# Values estimated by a neural network (not simulated directly)

compound, theory, unrelaxed work of separation [J/m²]
1L phosphorene in contact with TaSe2, ML-r2SCAN+rVV10, 0.30
1L ZrNCl in contact with Nb2CS2, ML-r2SCAN+rVV10, 0.25